film of tetragonal Cu₂CdSiTe₄ (110) on cubic GaAs (110) | ML-r²SCAN+rVV10 with HSE06 band edges | barrier height for holes going from Cu₂CdSiTe₄ to GaAs: -0.06 eV
crystalline HfBa gate on a-ZrO₂ | ML-DFT-r2SCAN (remark: a learned potential made the glass) | W_sep (unrelaxed): 3.33 J/m^2
SrZn2Al (space group Cmcm), (100) surface | ML-DFT-r2SCAN | E_surf: 0.92 J/m^2
tetragonal LaAsO₄ (space group I4₁/amd), La vacancy diffusion, ion charge: 3, path: the easiest | ML-r²SCAN on a learned potential's paths | diffusion barrier: 2.03 eV
Ta5VRuSb (space group P4/mmm) | ML-DFT-r2SCAN | shear elastic modulus: 84 GPa
tetragonal Zr₂CuB₂ (space group P4/mbm), (310)-oriented surface | ML-DFT-r2SCAN | E_surf: 2.38 J/m^2
YNi₃ on top of Si (110) | ML-r²SCAN with HSE06 band edges (remark: this method failed a lab check) | electron injection barrier: 0.42 eV
ScNi₂Ga on top of ZnO (101̄0) | ML-r²SCAN with HSE06 band edges (remark: this method failed a lab check) | electron injection barrier: -0.35 eV
tetragonal TaO₂ (110)/rock-salt LiH (100), lattice match 2 | ML-r²SCAN+rVV10 with HSE06 band edges (remark: this method failed a lab check) | electron injection barrier: 1.64 eV
In0.25Ga0.75Sb/Al0.4375Ga0.5625As0.5Sb0.5 on GaSb(001) | ML-HSE06 + SOC (remark: this method failed a lab check) | barrier height for holes going from In₀.₂₅Ga₀.₇₅Sb to Al₀.₄₃₇₅Ga₀.₅₆₂₅As₀.₅Sb₀.₅: 0.40 eV
orthorhombic Zr₃HgO (space group Cmcm) | ML-DFT-PBEsol | shear elastic modulus: 67 GPa
melt-quenched amorphous aluminum boron oxynitride (B/(Al+B) = 0.23, N/(N+O) = 0.5) | ML-r²SCAN+rVV10 (remark: a learned potential made the glass) | mass density: 2.90 g/cc